# A fitted model's guesses for materials that may not exist (not simulated directly)

[ML-r²SCAN with HSE06's shift] a-Sb–Te–Se (29 at.% Sb, 23 at.% Te and 48 at.% Se) (remark: a learned potential made the glass; this method failed a lab check): estimated Tauc gap = 0.95 eV
[ML-r²SCAN+rVV10] amorphous Zn59In33Ga8 oxide (remark: a learned potential made the glass): Young's modulus = 99 GPa
[ML-r²SCAN, from the Fermi surface] cubic hafnium carbide (HfC) in Fm3̄m: mean plasma frequency = 3.67 eV
[ML-r²SCAN+rVV10] Hf (0001)/ZrS₃ monolayer junction: unrelaxed work of separation = 6.25 J/m²
[ML-HSE06 on a learned potential's paths] LiAl(SeO4)2 in C2/m, Li migration by the vacancy mechanism, charge: 2, path: the easiest: migration barrier = 1.02 eV
[ML-HSE06 + SOC] AlAs0.375P0.375Sb0.25/ZnTe on GaAs(001) (remark: this method failed a lab check): hole barrier from the first layer into the second = -0.45 eV
[ML-DFT-r2SCAN] Mg6GeAl2 in C2/c: plasma frequency = 4.68 eV
[ML-r²SCAN with HSE06 band edges] HfB₂ in contact with AlGaN₂ (101̄0) (remark: this method failed a lab check): electron barrier = 1.67 eV
[ML-r²SCAN+U] rhombohedral Cu₂MnTeO₆ in R3: bulk modulus = 153 GPa
[ML-r²SCAN+rVV10] Ga2Hg2Bi7Se10 in P63mc, neutral Hg vacancy, Hg-rich: formation energy = 0.07 eV
[ML-DFT-r2SCAN] In2SiS3 in Imm2, (100) surface: ionization energy = 5.10 eV
[ML-HSE06 + SOC] In₀.₁₂₅Ga₀.₈₇₅P₀.₇₅Sb₀.₂₅/ZnSe interface, coherently strained to (110)-oriented GaAs (remark: this method failed a lab check): electron barrier from the first layer into the second = -0.21 eV